A fitted model's guesses for known or invented materials

compound & functional & remark & density [g cm⁻³] \\
\hline
amorphous Ga$_{0.33}$Ge$_{0.12}$Te$_{0.3}$S$_{0.25}$ & ML-r2SCAN+rVV10 & a learned potential made the glass & 4.67 \\
amorphous silicon zirconium oxynitride (Zr/(Si+Zr) = 0.37, N/(N+O) = 0.71) & ML-r2SCAN+rVV10 & a learned potential made the glass & 4.03 \\
amorphous Co58Al42 & ML-r2SCAN & a learned potential made the glass & 6.22 \\
amorphous Ta53Hf47 oxide & ML-r2SCAN+rVV10 & a learned potential made the glass & 8.46 \\